ML-r2SCAN+rVV10 with HSE06 band edges predicts that hexagonal Ta₂GaC(0001)/cubic ZrO₂(111) (remark: this method failed a lab check) has an n-type barrier height of 0.99 eV.